Surrogate-model predictions

crystal  space group  system  method  remark  result
bixbyite In2O3  Ia-3  diffusion of interstitial Mo, +2 charge state  ML-predicted r²SCAN  -  migration barrier 1.64 eV
NiSi  Pnma  S migration by the vacancy mechanism, orthorhombic, on Si's site, paired with a vacancy of Si  ML-r²SCAN  -  migration barrier 1.51 eV
zinc-blende ZnS  F-43m  C-Ag pair (C_{Zn}–Ag_{Zn})  ML-HSE  -  Eb (EF = Ev + Eg/2, energy cost of separating the pair) 1.07 eV
tetragonal GeO2  -  Cl-Al pair (Cl_{i}–Al_{Ge})  ML-HSE  shallow levels aren't counted  (2+/+) CTL above the VBM 0.26 eV
h-BN  -  Mn-Mg pair (Mn_{B}–Mg_{B})  ML-predicted HSE  -  Eb ((Mg_{B}-Mn_{B})[−] from Mg_{B}[−] + Mn_{B}[0], energy cost of separating the pair) 0.82 eV
β-Ga2O3  C2/m  defect pair of vanadium at an interstitial site and Ti substituting for Ga  ML-predicted HSE  shallow levels aren't counted  (4+/3+) CTL above the VBM 1.63 eV
Si  Fd-3m  C migration by the interstitial mechanism, diamond-cubic, charge +2  surrogate HSE  -  migration barrier 0.92 eV
4H-SiC  P63mc  diffusion of interstitial I, +1 charge state  ML-estimated HSE  -  migration barrier 1.83 eV